# Estimates from a network trained on simulations for real and hypothetical materials

ZrTaWO₆ (P4₂nm), at T = 300 K / ML-r2SCAN+U / isotopically pure lattice thermal conductivity 9.4 W/(m K)